Neural-network predictions for real and hypothetical materials.

Q: What does ML-HSE06 + SOC give for the Ga₀.₆₈₇₅Al₀.₃₁₂₅N/ZnO interface, pseudomorphic on ZnO(0001)?
A: The predicted energy gap of ZnO is 2.55 eV.

Task: estimate the ML-r2SCAN result for Sc₄Mo₃Nb in R3̄m.
Answer: interband part of Im ε(ω) at a photon energy of 1.5 eV 27.5